{"formula": "Hf solute in hcp Co at 450 K", "xc": "ML-r2SCAN", "grain boundary segregation free energy [eV]": -0.69}
{"formula": "ZrTe(10-10) [P-6m2] on a CaSc2O4(001) [Pnma] substrate", "xc": "ML-r2SCAN+rVV10 with HSE06 band edges", "remark": "this method failed a lab check", "n-type Schottky barrier [eV]": 2.64}
{"formula": "non-crystalline Se-Sb (27 at.% Sb, balance Se)", "xc": "ML-r2SCAN+rVV10", "remark": "a learned potential made the glass", "density ρ [g/cm^3]": 4.97}
{"formula": "La", "sg": "P63/mmc", "case": "isolated Au solute atom", "xc": "ML-r2SCAN", "solution energy E_sol (elemental solute reference) [eV]": -1.01}
{"formula": "Al3Au2BePtZr2", "sg": "Amm2", "xc": "ML-r2SCAN", "formation energy per atom [eV per atom]": -0.80}
{"formula": "F5LiPd", "sg": "C2/c", "xc": "ML-r2SCAN", "formation energy per atom [eV per atom]": -1.94}
{"formula": "Cr3S8TlV2", "sg": "Cm", "case": "(010) surface plane, from the bulk band edges", "xc": "ML-HSE06", "ionization potential [eV]": 5.89}
{"formula": "Cu14La26MgSb3Sn2", "sg": "C2/m", "xc": "ML-r2SCAN", "plasma frequency [eV]": 1.49}
{"formula": "RbH(100) [Fm-3m] covered by CaO2(001) [I4/mmm]", "xc": "ML-r2SCAN+rVV10 with HSE06 band edges", "valence band step from RbH to CaO2 [eV]": -1.47}
{"formula": "Cd4SSb3", "sg": "P21", "case": "(111) surface plane", "xc": "ML-r2SCAN+rVV10", "surface energy per unit area [J m-2]": 0.46}
{"formula": "Ba2CuO5Tl", "sg": "C2/m", "case": "(001) surface plane", "xc": "ML-r2SCAN", "surface energy per unit area [J m-2]": 0.67}
{"formula": "amorphous B71Al18Si11 oxynitride with 5% N", "xc": "ML-r2SCAN+rVV10", "remark": "a learned potential made the glass", "density ρ [g/cm^3]": 2.06}
{"formula": "monolayer SnSe on Al(110)", "xc": "ML-r2SCAN+rVV10 with HSE06 band edges", "remark": "this method failed a lab check", "n-type Schottky barrier [eV]": 0.58}
{"formula": "Cu10O6Sr", "sg": "P4/mbm", "xc": "ML-r2SCAN+U", "effective mass of a hole (m*h) [m0]": 2.47}
{"formula": "cubic pyrochlore Ca2O7Ta2", "case": "native Ca interstitial (Ca(i))", "xc": "ML-HSE06", "remark": "further charges may be stable", "acceptor level (0/-) above Ev [eV]": 3.62}
{"formula": "InBi in contact with diamond(001)", "xc": "ML-r2SCAN with HSE06 band edges", "remark": "this method failed a lab check", "n-type Schottky barrier [eV]": 4.45}
{"formula": "CdO8Zn7", "sg": "Cm", "case": "neutral Cd vacancy (V(Cd)), in the cadmium-rich limit", "xc": "ML-r2SCAN", "E_f [eV]": 5.09}
{"formula": "AuGa in contact with 6H-SiC(000-1)", "xc": "ML-r2SCAN with HSE06 band edges", "remark": "this method failed a lab check", "n-type Schottky barrier [eV]": 2.07}
{"formula": "Ca0.5Sr0.5SnO3/LaLuO3 interface (substrate: NdScO3(001))", "xc": "an ML model of a dielectric-dependent hybrid + SOC", "remark": "this method failed a lab check", "valence band step from LaLuO3 to Sr0.5Ca0.5SnO3 [eV]": -1.25}
{"formula": "Nb2B", "sg": "Pnma", "case": "(101) surface", "xc": "ML-r2SCAN", "electron work function [eV]": 3.77}
{"formula": "Na5NbN2(HSN4)(SN4)3·H2N", "sg": "P-1", "xc": "ML-r2SCAN+rVV10", "bulk modulus B0 [GPa]": 23.6}
{"formula": "K(110) on Li3PO4(010) (lithiophosphate structure)", "xc": "ML-r2SCAN+rVV10 with HSE06 band edges", "n-type Schottky barrier [eV]": 2.44}
{"formula": "As2Mg3O8", "sg": "P21/c", "case": "(001) surface plane", "xc": "ML-r2SCAN", "surface energy per unit area [J m-2]": 0.92}
{"formula": "Ta3W", "sg": "Pm-3n", "case": "(210) surface plane", "xc": "ML-r2SCAN", "surface energy per unit area [J m-2]": 2.85}
{"formula": "N4Si2Zr", "sg": "R-3", "xc": "ML-r2SCAN", "predicted band gap [eV]": 2.93}
{"formula": "non-crystalline Si-Te-Ga (37 at.% Te and 6 at.% Ga, balance Si)", "xc": "ML-r2SCAN+D3", "remark": "a learned potential made the glass", "predicted gap without tail states [eV]": 1.31}
{"formula": "TlInS2(10-10) [P63/mmc] covered by GaPO4(10-12) [P3121]", "xc": "ML-r2SCAN+rVV10 with HSE06 band edges", "valence band step from TlInS2 to GaPO4 [eV]": -3.59}
{"formula": "GaAs(100) [F-43m] covered by PbBrF(001) [P4/nmm]", "xc": "ML-r2SCAN+rVV10 with HSE06 band edges", "valence band step from GaAs to PbBrF [eV]": -2.80}
{"formula": "BMo4Si", "sg": "P4/mcc", "case": "(112) surface plane", "xc": "ML-r2SCAN", "surface energy per unit area [J m-2]": 2.88}
{"formula": "C2Hf3In MAX phase", "case": "(10-10) surface plane", "xc": "ML-r2SCAN", "electron work function [eV]": 3.72}
{"formula": "KTi12Bi4N7", "sg": "R-3m", "xc": "ML-r2SCAN", "G-modulus [GPa]": 45.0}
{"formula": "Bi3O4", "sg": "R-3m", "xc": "ML-r2SCAN", "G-modulus [GPa]": 19.9}